Estimated by a model fitted to DFT

With ML-predicted HSE06, we obtain for the Hᵢ-In_W complex in 2H-WSe₂ (P6₃/mmc) (remark: shallow levels aren't counted) a charge-state transition level (0/−1) under the CBM of 1.24 eV.